Surrogate-model predictions

{"compound": "Cu₂O", "space_group": "Pn3̄m", "system": "interstitial vanadium diffusion, cuprite, q = +1", "method": "ML-estimated HSE06", "migration barrier [eV]": 0.88}
{"compound": "WSe₂", "space_group": "P6₃/mmc", "system": "Caᵢ migration, bulk 2H, q = +2", "method": "surrogate HSE06", "migration barrier [eV]": 1.42}